ML-r²SCAN shifted to the HSE06 gap gives K9Mg6Zn2Ge5F35 (No. 164) a refractive index for 589 nm light polarised normal to the c axis of 1.56.